Crystal & Symmetry & System & Functional & Remark & Ionization potential [eV] \\
\hline
rhombohedral Al2RuVO6 & R3 & (11-20) surface & ML-r²SCAN+U+rVV10 & - & 5.3 \\
tetragonal SrCa4SnSe6 & I-4m2 & (001) surface & ML-r²SCAN+rVV10 & - & 4.5 \\
LiAlS2 & P41212 & (100) surface & ML-r²SCAN+rVV10 & - & 6.4 \\
monoclinic Sc2TiO5 & C2/m & (001) surface & ML-r2SCAN meta-GGA & - & 6.8 \\
monoclinic Al24HfTi5O48 & P2/m & (010) surface & ML-r2SCAN meta-GGA & - & 6.9 \\
orthorhombic Sc4RuCl6 & Pbam & (110) surface & ML-r²SCAN+rVV10 & - & 4.2 \\
MgGeTe & Pnma & (100) surface & ML-r²SCAN+rVV10 & - & 4.4 \\
Mg4HgS5 & C2/m & (113) surface & ML-r²SCAN+rVV10 & - & 5.6 \\
orthorhombic LaPb2Se2I3 & Cmcm & (010) surface & ML-r2SCAN meta-GGA & - & 6.0 \\
tetragonal Na3InP2 & P4_2/nmc & (102) surface & ML-r2SCAN meta-GGA & - & 3.2 \\
orthorhombic BaTm2Te4 & Pnma & (100) surface & ML-r²SCAN+rVV10 & 4f levels left out & 4.4 \\
monoclinic Si3SnO7 & P2_1/m & (100) surface & ML-r2SCAN meta-GGA & - & 6.0 \\
tetragonal Sr3O2Se3 & I4/mmm & (001) surface & ML-r2SCAN meta-GGA & - & 5.0 \\
orthorhombic Bi2OSe2 & Ibam & (110) surface & ML-r2SCAN meta-GGA & - & 5.1 \\
orthorhombic In2ScN3 & Immm & (010) surface & ML-r2SCAN meta-GGA & - & 4.3 \\
monoclinic RbCuHfS3 & P2_1/m & (001) surface & ML-r2SCAN meta-GGA & - & 3.3 \\